A machine-learned model estimated all of the following values to approximate the stated functional; they are not calculations or measurements. Some random noise has been added.

This section concerns the Zn_Ge substitutional defect at the Ge(110) face beneath a layer of Mo3Ge (remark: an idealized interface), whose segregation energy (final minus initial energy as the dopant leaves the semiconductor interior for the best interface site) in ML-estimated r2SCAN is -1.1 eV.
For reference, the ML-estimated r2SCAN dopant segregation energy for P on a host lattice site at the boundary between Si(110) and a film of HfW2 (remark: an idealized interface) is about -1.19 eV.
The entry for a single Fe interstitial at the interface of PtSn2 on Si(001) (remark: an idealized interface) records the ML-estimated r2SCAN segregation energy per dopant atom as about -1.5 eV.
We report the ML-estimated r2SCAN dopant segregation energy for one Zn atom in an interstitial position at the SiGe(001) face beneath a layer of amorphous Ti0.8B0.2O1.63N0.18 (remark: an idealized interface; a learned potential made the glass) as -2.1 eV.
Note that the ML-estimated r2SCAN minimum segregation energy (interface minus semiconductor interior, at the most favourable site) for one Nb atom in an interstitial position at the buried interface of amorphous La0.6Al0.4O1.5-covered Ge(001) (remark: an idealized interface; a learned potential made the glass) is -4.9 eV.
Question: For the Sc5Si3/Ge(001) heterointerface hosting the Sc interstitial (remark: an idealized interface), what is the best-site segregation energy (interface minus semiconductor interior) in ML-estimated r2SCAN? Answer: -2.23 eV.
Estimated interface segregation energy for S occupying one Si site at the boundary between SiGe(001) and a film of Rh2Si (Co2Si type) (remark: an idealized interface) (ML-estimated r2SCAN): -1.97 eV.
In the case of the amorphous AlO1.29N0.14/Si(001) heterointerface hosting the Ge-on-Si substitution (remark: an idealized interface; a learned potential made the glass), the interface segregation energy (lowest-energy interface site minus semiconductor bulk site) from ML-estimated r2SCAN is -0.2 eV.
The ML-estimated r2SCAN result for the segregation energy per atom (most stable interface position minus a position inside the semiconductor) of Ni5Ga3 on Si(111) with Ge on the Si sublattice at the interface (remark: an idealized interface) is about 0.3 eV.
For the best-site segregation energy of one Ga atom in place of a host Si atom at the boundary between Si(001) and a film of ZrW2 (remark: an idealized interface), ML-estimated r2SCAN yields -0.8 eV.
For reference, the ML-estimated r2SCAN segregation energy (minimum dopant energy over interface sites minus its energy within the semiconductor) for an extra Zr atom between lattice sites at the Si(111) face beneath a layer of HfH2 (remark: an idealized interface) is about -2.1 eV.
For an interstitial Co atom at the interface that Si(001) forms with Sn (remark: an idealized interface), the segregation energy per atom (most stable interface position minus a position inside the semiconductor) at the ML-estimated r2SCAN level of theory is -1.36 eV.
Q: What is the ML-estimated r2SCAN segregation energy for one Ta atom in an interstitial position at the SiGe(001) face beneath a layer of LaSi2 (remark: an idealized interface)? A: -1.77 eV.
Our ML-estimated r2SCAN estimate of the dopant segregation energy (best interface site relative to the semiconductor interior, negative if the interface is preferred) for the Zn/Si(110) heterointerface hosting one Ti atom in an interstitial position (remark: an idealized interface) is about -1.3 eV.
For Ge at a site normally held by Si at the YSb/Si(001) interface (remark: an idealized interface), the segregation energy (energy change on moving the dopant from inside the semiconductor to its most stable interface site) expected from ML-estimated r2SCAN is about -0.3 eV.
The ML-estimated r2SCAN prediction for the segregation energy (best interface site versus semiconductor bulk, negative values favour pile-up) of Al on the Ge sublattice at the plane of contact between CoSi and Ge(111) (remark: an idealized interface) is -1.1 eV.
If you need the interface segregation energy for one Nb atom in an interstitial position where Ta5B6 meets Si(110) (remark: an idealized interface), ML-estimated r2SCAN gives -1.7 eV.
Note that the ML-estimated r2SCAN segregation energy (energy change on moving the dopant from inside the semiconductor to its most stable interface site) for an extra Ni atom between lattice sites located at the Si(111)/Ni3Ge boundary (remark: an idealized interface) is -1.5 eV.
